Estimated by a model fitted to DFT

P6/mmm BaAg5(10-10)/P6_3/mmc Mg(10-11)
functional: ML-r²SCAN+rVV10
work of separation: 1.7 J/m²

C2/c Cu6Sn5(001) on C2/c SrSiO3(100)
functional: ML-r²SCAN+rVV10
remark: this method failed a lab check: work of separation
work of separation: 0.8 J/m²

P-62m TaN(10-11)/R-3c LaAlO3(01-12)
functional: ML-r²SCAN+rVV10
remark: this method failed a lab check: work of separation
work of separation: 2.3 J/m²

P-3m1 La2O2S(0001)/Cmcm InI(010)
functional: ML-r²SCAN+rVV10
work of separation: 0.4 J/m²

Fmmm Rb2P3(001)/P-3m1 CaMg2N2(0001)
functional: ML-r²SCAN+rVV10
work of separation: 0.2 J/m²

Pnma NiSi(011)/P6/mmm TaB2(0001)
functional: ML-r²SCAN+rVV10
work of separation: 4.7 J/m²

P3_121 IrGe4(10-11)/Pmn2_1 Cu3AsS4(110)
functional: ML-r²SCAN+rVV10
remark: this method failed a lab check: work of separation
work of separation: 1 J/m²

P6_3/mmc Zn(0001)/Pnma NaMgF3(010)
functional: ML-r²SCAN+rVV10
remark: this method failed a lab check: work of separation
work of separation: 0.4 J/m²

Pnnm Zr2Se(100)/Pnma Ni2Ge(100)
functional: ML-r²SCAN+rVV10
work of separation: 2.1 J/m²

Pbam Y4C5(010)/Pm-3n V3Si(110)
functional: ML-r²SCAN+rVV10
work of separation: 4.3 J/m²

I4/mcm W5Si3(100) on Fm-3m BaTe(100)
functional: ML-r²SCAN+rVV10
remark: this method failed a lab check: work of separation
work of separation: 1.1 J/m²

Fm-3m Pd(100)/Fm-3m Rh(100)
functional: ML-r²SCAN+rVV10
work of separation: 5.1 J/m²

P6/mmm YCu5(10-10)/P4/nmm NdOBr(001)
functional: ML-r²SCAN+rVV10
remark: this method failed a lab check: work of separation
work of separation: 0.6 J/m²

I4/mmm La2O2Te(103)/R-3m RbYS2(10-14)
functional: ML-r²SCAN+rVV10
work of separation: 1 J/m²

Mg(0001) bonded to Sr2TiO4(001) (K2NiF4 structure)
functional: ML-r²SCAN+rVV10
remark: this method failed a lab check: a work of adhesion's change between two substrates
work of separation: 0.8 J/m²

R-3c Ni3C(01-12)/Pm-3m CoGa(110)
functional: ML-r²SCAN+rVV10
work of separation: 3.8 J/m²